Estimates, from a fitted model

Columns: ML-estimated direct band gap [eV]; ML-estimated shear modulus μ [GPa]; ML-estimated ΔH_f [eV/atom]; ML-estimated thermal conductivity k [W/(cm K)]; ML-estimated highest phonon frequency [cm⁻¹]
Al1.22Fe0.78O3 2.94 98 -2.76 0.093 802
Sb4O5 2.99 24.8 -1.42 0.0297 676
La1.2Bi0.8S3 1.68 30.5 -1.61 0.0080 310
K2PbCl6 (potassium hexachloroplumbate) (#225) 3.03 6.4 -1.51 0.0080 291
KSnP 1.28 18.5 -0.46 0.0249 307
BaSiAg2S4 2.74 18.7 -1.06 0.0054 519
ZnSiS4Au2 2.82 21.3 -0.52 0.0090 521
RbZrAgS3 1.96 20.8 -1.37 0.0076 338
Ti3N4 (titanium(IV) nitride) 0.96 153 -1.55 0.071 735
Al2NiS4 1.82 29.8 -1.13 0.0449 517
RbDy2CsSe4 3.34 23.3 -1.96 0.0156 184
TiGa4C4 1.83 100 -0.08 0.092 793
W2Cd2Se7 0.96 20.9 -0.46 0.0153 281
MnBaO2 2.61 34.6 -2.49 0.0236 579
In2Tl2TeS3 (#15) 1.99 13.0 -0.55 0.0062 316
BaTl4TePbSe3 0.82 17.1 -0.71 0.00341 154
Al0.58Ga1.42O3 5.78 94 -2.61 0.098 794
NbBiPb2O6 (#148) 2.81 36.4 -1.79 0.0097 770
Si0.021P0.063Ge0.891Sn0.025 0.93 42.6 -0.01 0.0454 414
Pt0.9215Te0.0485Se2 0.94 28.9 -0.35 0.0328 234
C0.084Ge0.891Tl0.0243In0.0008 0.70 47.1 0.11 0.0490 566
In0.42Y0.42Te (#225) 0.83 17.4 -1.06 0.0081 180
Hg2CdS3 1.41 16.8 -0.41 0.0125 315
FeAsH5TeO8 3.21 20.9 -1.21 0.0126 2245
Zn3Ge(SbSe4)2 1.90 16.4 -0.48 0.0074 295
Sn0.98In0.02S 1.28 20.7 -0.52 0.0131 274
KH6C3N4Cl 5.87 6.9 -0.21 0.0172 3052
Eu3Ag2Pd2S8 1.19 23.2 -1.20 0.0121 331
NdAgP2S6 (#163) 2.78 18.0 -0.88 0.0117 582
CoGe3P3 1.04 69 -0.25 0.054 395
SnS0.2Se0.8 (#62) 1.01 19.9 -0.47 0.0116 234
As4I2O5 3.15 13.5 -1.04 0.0180 760